Output of a DFT surrogate for materials that may not exist (not first-principles results):

According to an ML model of a dielectric-dependent hybrid + spin-orbit coupling, the BiAlxY1−xO3 (x = 0.75)/LaGaxY1−xO3 (x = 0.25) heterojunction grown on Sr0.5Ca0.5HfO3(001) (remark: this method failed a lab check) has a conduction band discontinuity ΔEc (positive if higher in LaGa0.25Y0.75O3) of 2.72 eV.
At the ML model of a dielectric-dependent hybrid + spin-orbit coupling level, the LaAlxY1−xO3 (x = 0.75)/SrZrxTi1−xO3 (x = 0.5) heterojunction grown on BaTiO3(001) (remark: this method failed a lab check) shows a conduction band discontinuity ΔEc (positive if higher in SrZr0.5Ti0.5O3) of -1.79 eV.
At the ML model of a dielectric-dependent hybrid + spin-orbit coupling level, the β-AlxIn1−xGaO3 (x = 0.5)/β-AlGaO3 heterojunction grown on β-Al1.25In0.25Ga0.5O3(001) (remark: this method failed a lab check) shows a conduction band discontinuity ΔEc (positive if higher in β-AlGaO3) of 1.03 eV.
According to an ML model of a dielectric-dependent hybrid + spin-orbit coupling, the LaAlxY1−xO3 (x = 0.5)/LaAlO3 heterojunction grown on BiAl0.75Sc0.25O3(001) (remark: this method failed a lab check) has a conduction band discontinuity ΔEc (positive if higher in LaAlO3) of -1.11 eV.
According to an ML model of a dielectric-dependent hybrid + spin-orbit coupling, PbZrO3/BiGaO3 on LSAT(001) (remark: this method failed a lab check) has a conduction band discontinuity ΔEc (positive if higher in BiGaO3) of 0.04 eV.
According to an ML model of a dielectric-dependent hybrid + spin-orbit coupling, the KTaO3/NaTaO3 heterojunction grown on Sr0.5Pb0.5ZrO3(001) (remark: this method failed a lab check) has a conduction band discontinuity ΔEc (positive if higher in NaTaO3) of 0.20 eV.
At the ML model of a dielectric-dependent hybrid + spin-orbit coupling level, BiAl0.25Sc0.75O3/SrTi0.75Ge0.25O3 on Sr0.5Pb0.5Hf0.5Sn0.5O3(001) (remark: this method failed a lab check) shows a conduction band discontinuity ΔEc (positive if higher in SrTi0.75Ge0.25O3) of -0.41 eV.
At the ML model of a dielectric-dependent hybrid + spin-orbit coupling level, the LaGaO3/NaxAg1−xSbO3 (x = 0.5) heterojunction grown on KTaO3(001) (remark: this method failed a lab check) shows a conduction band discontinuity ΔEc (positive if higher in Na0.5Ag0.5SbO3) of -3.54 eV.
At the ML model of a dielectric-dependent hybrid + spin-orbit coupling level, the PbZrxSn1−xO3 (x = 0.75)/Y0.5Bi0.5Al0.25Sc0.75O3 heterojunction grown on PbZr0.75Sn0.25O3(001) (remark: this method failed a lab check) shows a conduction band discontinuity ΔEc (positive if higher in Y0.5Bi0.5Al0.25Sc0.75O3) of 0.45 eV.
According to an ML model of a dielectric-dependent hybrid + spin-orbit coupling, the β-AlInxGa1−xO3 (x = 0.25)/β-Ga2O3 heterojunction grown on β-In0.25Ga1.75O3(−201) (remark: this method failed a lab check) has a conduction band discontinuity ΔEc (positive if higher in β-Ga2O3) of -0.66 eV.
At the ML model of a dielectric-dependent hybrid + spin-orbit coupling level, β-Ga2O3/β-Al1.25Ga0.75O3 on β-Al0.75Ga1.25O3(−201) (remark: this method failed a lab check) shows a conduction band discontinuity ΔEc (positive if higher in β-Al1.25Ga0.75O3) of 1.07 eV.
According to an ML model of a dielectric-dependent hybrid + spin-orbit coupling, the β-(InxGa1−x)2O3 (x = 0.125)/β-(AlxIn1−x)2O3 (x = 0.75) heterojunction grown on β-AlIn0.25Ga0.75O3(001) (remark: this method failed a lab check) has a conduction band discontinuity ΔEc (positive if higher in β-Al1.5In0.5O3) of 0.97 eV.
At the ML model of a dielectric-dependent hybrid + spin-orbit coupling level, the SrSnxTi1−xO3 (x = 0.75)/Sr0.5Ca0.5Zr0.5Hf0.5O3 heterojunction grown on PbHfO3(001) (remark: this method failed a lab check) shows a conduction band discontinuity ΔEc (positive if higher in Sr0.5Ca0.5Zr0.5Hf0.5O3) of 1.20 eV.
According to an ML model of a dielectric-dependent hybrid + spin-orbit coupling, Ba0.5Sr0.5Hf0.5Ti0.5O3/LaAl0.5Sc0.5O3 on CaHfO3(001) (remark: this method failed a lab check) has a conduction band discontinuity ΔEc (positive if higher in LaAl0.5Sc0.5O3) of 1.99 eV.
At the ML model of a dielectric-dependent hybrid + spin-orbit coupling level, KNbO3/K0.5Ag0.5Nb0.75Sb0.25O3 on NdScO3(001) (remark: this method failed a lab check) shows a conduction band discontinuity ΔEc (positive if higher in K0.5Ag0.5Nb0.75Sb0.25O3) of 0.10 eV.
According to an ML model of a dielectric-dependent hybrid + spin-orbit coupling, the NaxAg1−xNbO3 (x = 0.5)/KTaxSb1−xO3 (x = 0.5) heterojunction grown on BiAlO3(001) (remark: this method failed a lab check) has a conduction band discontinuity ΔEc (positive if higher in KTa0.5Sb0.5O3) of 1.71 eV.
At the ML model of a dielectric-dependent hybrid + spin-orbit coupling level, β-Al1.5Ga0.5O3/β-Al0.25In0.5Ga1.25O3 on β-Ga2O3(001) (remark: this method failed a lab check) shows a conduction band discontinuity ΔEc (positive if higher in β-Al0.25In0.5Ga1.25O3) of -1.45 eV.
At the ML model of a dielectric-dependent hybrid + spin-orbit coupling level, the β-Al0.25In0.5Ga1.25O3/β-AlInxGa1−xO3 (x = 0.25) heterojunction grown on β-Al0.5Ga1.5O3(001) (remark: this method failed a lab check) shows a conduction band discontinuity ΔEc (positive if higher in β-AlIn0.25Ga0.75O3) of 0.78 eV.
According to an ML model of a dielectric-dependent hybrid + spin-orbit coupling, β-In0.25Ga1.75O3/β-Al1.25In0.5Ga0.25O3 on β-Al1.5In0.25Ga0.25O3(−201) (remark: this method failed a lab check) has a conduction band discontinuity ΔEc (positive if higher in β-Al1.25In0.5Ga0.25O3) of 0.66 eV.
At the ML model of a dielectric-dependent hybrid + spin-orbit coupling level, the NaTaxSb1−xO3 (x = 0.25)/BaxPb1−xTiO3 (x = 0.5) heterojunction grown on KNb0.5Sb0.5O3(001) (remark: this method failed a lab check) shows a conduction band discontinuity ΔEc (positive if higher in Ba0.5Pb0.5TiO3) of 0.16 eV.
According to an ML model of a dielectric-dependent hybrid + spin-orbit coupling, the PbTiO3/BaxCa1−xSnO3 (x = 0.5) heterojunction grown on LaInO3(001) (remark: this method failed a lab check) has a conduction band discontinuity ΔEc (positive if higher in Ba0.5Ca0.5SnO3) of -0.25 eV.
According to an ML model of a dielectric-dependent hybrid + spin-orbit coupling, the β-(AlxGa1−x)2O3 (x = 0.625)/β-(AlxGa1−x)2O3 (x = 0.25) heterojunction grown on β-Ga2O3(−201) (remark: this method failed a lab check) has a conduction band discontinuity ΔEc (positive if higher in β-Al0.5Ga1.5O3) of -0.70 eV.
According to an ML model of a dielectric-dependent hybrid + spin-orbit coupling, the β-(InxGa1−x)2O3 (x = 0.25)/β-(InxGa1−x)2O3 (x = 0.125) heterojunction grown on β-Al0.25Ga1.75O3(001) (remark: this method failed a lab check) has a conduction band discontinuity ΔEc (positive if higher in β-In0.25Ga1.75O3) of 0.19 eV.
According to an ML model of a dielectric-dependent hybrid + spin-orbit coupling, the CaTiO3/KNbO3 heterojunction grown on Ba0.5Pb0.5Hf0.5Ti0.5O3(001) (remark: this method failed a lab check) has a conduction band discontinuity ΔEc (positive if higher in KNbO3) of -0.73 eV.
At the ML model of a dielectric-dependent hybrid + spin-orbit coupling level, the β-Al1.5In0.25Ga0.25O3/β-AlxIn1−xGaO3 (x = 0.75) heterojunction grown on β-AlGaO3(010) (remark: this method failed a lab check) shows a conduction band discontinuity ΔEc (positive if higher in β-Al0.75In0.25GaO3) of -0.48 eV.
At the ML model of a dielectric-dependent hybrid + spin-orbit coupling level, the KTaxSb1−xO3 (x = 0.25)/KTaxSb1−xO3 (x = 0.75) heterojunction grown on Ba0.5Pb0.5TiO3(001) (remark: this method failed a lab check) shows a conduction band discontinuity ΔEc (positive if higher in KTa0.75Sb0.25O3) of 1.12 eV.
At the ML model of a dielectric-dependent hybrid + spin-orbit coupling level, the Ba0.5Sr0.5Hf0.5Sn0.5O3/CaHfO3 heterojunction grown on GdScO3(001) (remark: this method failed a lab check) shows a conduction band discontinuity ΔEc (positive if higher in CaHfO3) of 0.12 eV.
According to an ML model of a dielectric-dependent hybrid + spin-orbit coupling, the β-(AlxIn1−x)2O3 (x = 0.75)/β-(AlxGa1−x)2O3 (x = 0.25) heterojunction grown on β-AlIn0.5Ga0.5O3(010) (remark: this method failed a lab check) has a conduction band discontinuity ΔEc (positive if higher in β-Al0.5Ga1.5O3) of -0.36 eV.
At the ML model of a dielectric-dependent hybrid + spin-orbit coupling level, the PbTiO3/LaScxLu1−xO3 (x = 0.75) heterojunction grown on Ba0.5Sr0.5TiO3(001) (remark: this method failed a lab check) shows a conduction band discontinuity ΔEc (positive if higher in LaSc0.75Lu0.25O3) of 3.01 eV.
At the ML model of a dielectric-dependent hybrid + spin-orbit coupling level, the Ca0.5Pb0.5Zr0.25Hf0.75O3/La0.5Bi0.5Sc0.5Lu0.5O3 heterojunction grown on Ba0.5Sr0.5ZrO3(001) (remark: this method failed a lab check) shows a conduction band discontinuity ΔEc (positive if higher in La0.5Bi0.5Sc0.5Lu0.5O3) of -0.69 eV.
At the ML model of a dielectric-dependent hybrid + spin-orbit coupling level, the LaxBi1−xInO3 (x = 0.5)/BiScO3 heterojunction grown on BiScO3(001) (remark: this method failed a lab check) shows a conduction band discontinuity ΔEc (positive if higher in BiScO3) of -0.41 eV.
At the ML model of a dielectric-dependent hybrid + spin-orbit coupling level, La0.5Bi0.5AlO3/KNbO3 on SrTiO3(001) (remark: this method failed a lab check) shows a conduction band discontinuity ΔEc (positive if higher in KNbO3) of -1.59 eV.